Approximate values: calculated results with some random noise added.

According to approximate r2SCAN+rVV10 with HSE06 band edges, the barrier height for holes going from Zn₂SiO₄ to MgTiO₃ for a film of Zn₂SiO₄(11-20) on MgTiO₃(10-14) equals 0.48 eV.
The approximate DFT (r2SCAN) functional places the metastable (1+/0) charge transition level above the VBM for the vacancy-F pair (VO–FO) in A-lanthanum oxide at about 4.05 eV.
In approximate PBE0, the (2+/1+) charge transition level above the VBM associated with Ga on Hf's site next to Ti on Hf's site in HfZrO4 (Pc, an ordered alloy) (remark: the host may rearrange around Ga_Hf–Ti_Hf(+1); the host may rearrange around Ga_Hf–Ti_Hf(+2)) is about 0.42 eV.
The approximate hybrid DFT (HSE06) number for the E_bind for neutral pair from neutral constituents (positive means attraction) of In on Ga's site next to interstitial O in beta-Ga2O3 (C2/m) is about 0.04 eV.
Approximate hybrid DFT (HSE06) puts the three-dimensional migration energy for Au interstitial migration in CdTe (cadmium telluride) (charge state +1) at 0.27 eV.
